# Estimates from a network trained on simulations for real and hypothetical materials

Formula & Symmetry & Method & Result \\
\hline
Ca2PI(10-14) with a RuSe2(100) overlayer & - & ML-r2SCAN+rVV10 with HSE06 band edges & conduction-band edge of RuSe2 above that of Ca2PI -1.32 eV \\
cubic Cs2AgAlF6 & Fm-3m & ML-DFT-r2SCAN & conduction-band density-of-states effective mass 0.51 m₀ \\